formula  symmetry  system  theory  remark  result
BaOs2P2  I4/mmm  -  ML-DFT (PBEsol)  -  intrinsic resistivity at 300 K 28.9 micro-ohm cm
SrMn2O5 (001) surface  C2/c  from the bulk band edges  ML-hybrid DFT (HSE06)  -  IP 5.46 eV
Ba0.5Sr0.5TiO3/CaHf0.75Zr0.25O3 on GdScO3(001)  -  -  an ML model of a dielectric-dependent hybrid+SOC  this method failed a lab check  conduction band lineup (CaHf0.75Zr0.25O3 measured from Ba0.5Sr0.5TiO3) 2.46 eV
double-layer Bi4Te3Se3  -  -  ML-r2SCAN+rVV10  this method failed a lab check  work of adhesion 0.292 J/m^2
amorphous Si42Lu32Ta26 oxide  -  -  ML-r2SCAN with HSE06's shift  a learned potential made the glass; this method failed a lab check  estimated optical band gap (Tauc) 5.22 eV
Zn2GaTaO6  P21/c  -  ML-DFT (r2SCAN)  -  εs 36.3
GdCoTeO6  P312  -  ML-DFT (PBEsol)  -  estimated energy band gap 1.61 eV
β-Al0.25In0.25Ga1.5O3/β-Al1.25In0.5Ga0.25O3 on β-Al0.5Ga1.5O3(001)  -  -  an ML model of a dielectric-dependent hybrid+SOC  this method failed a lab check  valence band lineup (β-Al0.25In0.25Ga1.5O3 measured from β-Al1.25In0.5Ga0.25O3) 0.10 eV